Estimated by a model fitted to DFT

surrogate HSE06 hybrid DFT predicts that the nickel-magnesium pair (Ni<sub>i</sub>–Mg<sub>Zn</sub>) in wurtzite zinc oxide (P6<sub>3</sub>mc, #186) (remark: shallow levels aren't counted) has an E(1+/0) - E<sub>VBM</sub> of 2.26 eV.
ML-HSE06 hybrid DFT gives the tungsten-magnesium pair (WZr–MgZr) in monoclinic zirconia (remark: shallow levels aren't counted) an E(0/1-) - E<sub>VBM</sub> of 3.4 eV.
surrogate r2SCAN meta-GGA predicts that diffusion of the Nb<sub>Al</sub>-V<sub>Al</sub> complex in θ-alumina (C2/m, #12) (charge state -1) has a migration barrier of 2.78 eV.
ML-predicted r2SCAN meta-GGA predicts that diffusion of the Ta<sub>Ca</sub>-V<sub>Ca</sub> complex in fluorite-type calcium fluoride (Fm-3m, #225) (charge state -2) has a migration barrier of 2.46 eV.
ML-predicted HSE06 hybrid DFT predicts that P on C's site next to interstitial Na in C (Fd-3m) (remark: shallow levels aren't counted) has an E<sub>CBM</sub> - E(1+/0) of 1.19 eV.
ML-HSE06 hybrid DFT gives an interstitial vanadium atom complexed with an interstitial oxygen atom in zinc-blende indium phosphide (remark: shallow levels aren't counted) an E(3+/2+) - E<sub>VBM</sub> of 0.35 eV.
estimated HSE06 hybrid DFT predicts that interstitial nitrogen diffusion in 4H-silicon carbide (P6<sub>3</sub>mc, #186) (charge state +1) has a migration barrier of 2.26 eV.
surrogate HSE06 hybrid DFT predicts that the selenium-lithium pair (SeO–LiY) in cubic yttrium oxide (remark: shallow levels aren't counted) has an E<sub>CBM</sub> - E(0/1-) of 3.35 eV.
ML-predicted HSE06 hybrid DFT predicts that the rhenium-hafnium pair (ReGa–HfGa) in zinc-blende gallium antimonide (remark: shallow levels aren't counted) has an E(1+/0) - E<sub>VBM</sub> of 0.52 eV.
ML-estimated HSE06 hybrid DFT predicts that the hydrogen-iron pair (H<sub>i</sub>–Fe<sub>Hf</sub>) in monoclinic HZO (HfZrO<sub>4</sub>) (Pc, #7) (an ordered alloy) has a complex binding energy for Fermi level at the host's own trapped hole's level (positive means attraction) of 0.04 eV.
ML-predicted HSE06 hybrid DFT gives the lutetium-carbon pair (LuSi–CSi) in quartz (silica) (P3<sub>2</sub>21, #154) a complex binding energy for C<sub>Si</sub><sup>0</sup> + Lu<sub>Si</sub><sup>0</sup> ⇌ (C<sub>Si</sub>-Lu<sub>Si</sub>)<sup>0</sup> (positive means attraction) of 1.45 eV.
ML-HSE06 hybrid DFT gives Re on Sn's site next to a vacancy of O in tetragonal SnO a complex binding energy for Re<sub>Sn</sub><sup>1+</sup> + V<sub>O</sub><sup>0</sup> ⇌ (Re<sub>Sn</sub>-V<sub>O</sub>)<sup>1+</sup> (positive means attraction) of 0.3 eV.